Crystal; Space group; Method; Refractive index at 589 nm
Ba15CdPt8O24; #6; ML-r²SCAN shifted to the HSE06 gap; 2.4
Tl2HgHfS4; #8; ML-r²SCAN+rVV10 shifted to the HSE06 gap; 3.2
N10H8O2; #4; ML-r²SCAN+rVV10 shifted to the HSE06 gap; 1.7
Tl3U4O12; #166; ML-r²SCAN+U shifted to the HSE06 gap; 2.3
YSeCl; Pnma; ML-r²SCAN+rVV10 shifted to the HSE06 gap; 2.3
Li13P4N10I3; Fm-3m; ML-r²SCAN shifted to the HSE06 gap; 2.0
Ca7Cd(O2)8; #156; ML-r²SCAN shifted to the HSE06 gap; 1.8
C4H8Cl2BeN8; #14; ML-r²SCAN+rVV10 shifted to the HSE06 gap; 1.7
Na4Ca2TiSnO8; #91; ML-r²SCAN shifted to the HSE06 gap; 1.8
KTlSr2Cl6; #1; ML-r²SCAN+rVV10 shifted to the HSE06 gap; 1.7
RbTl(SO4)2; #147; ML-r²SCAN shifted to the HSE06 gap; 1.7
Rb2HoSKr3; #2; ML-r²SCAN+rVV10 shifted to the HSE06 gap; 1.9
Na2Li2SnO4; #6; ML-r²SCAN shifted to the HSE06 gap; 1.7
KAg(SeO4)2; #2; ML-r²SCAN shifted to the HSE06 gap; 2.2
GaAgGd2Br4; #23; ML-r²SCAN+rVV10 shifted to the HSE06 gap; 2.6
KTi2(PO3F)2(PO4)F2; #13; ML-r²SCAN shifted to the HSE06 gap; 1.7
C12H24N2O2; P21/c; ML-r²SCAN shifted to the HSE06 gap; 1.6
SrNb(BO3)2; #2; ML-r²SCAN shifted to the HSE06 gap; 1.9
Sr3Po2Br2; #28; ML-r²SCAN+rVV10 shifted to the HSE06 gap; 2.5
HBr2; #2; ML-r²SCAN+rVV10 shifted to the HSE06 gap; 2.1
C7H11ClN2TiS; #5; ML-r²SCAN+rVV10 shifted to the HSE06 gap; 2.0
CdZn4Te5; P3m1; ML-r²SCAN shifted to the HSE06 gap+SOC; 3.0
KSr2UO6; #12; ML-r²SCAN shifted to the HSE06 gap+SOC; 1.9
Sr4BiSbI2; #10; ML-r²SCAN shifted to the HSE06 gap+SOC; 3.0
Ag2MgF4; #139; ML-r²SCAN shifted to the HSE06 gap; 1.6
Rb3Na4In2Te6As5; #20; ML-r²SCAN+rVV10 shifted to the HSE06 gap; 3.4
Lu3(SeO3)4F; #186; ML-r²SCAN shifted to the HSE06 gap; 1.8
CaMgO2; #59; ML-r²SCAN+U shifted to the HSE06 gap; 1.8
Na2GeSeS2; Cmc21; ML-r²SCAN shifted to the HSE06 gap; 2.2
ordered SrTe0.4Se0.2S0.4; #119; ML-r²SCAN+rVV10 shifted to the HSE06 gap; 2.3
CsKUCl6; #163; ML-r²SCAN+U shifted to the HSE06 gap; 1.6
Al5Te9AsAu2; #111; ML-r²SCAN shifted to the HSE06 gap+SOC; 3.4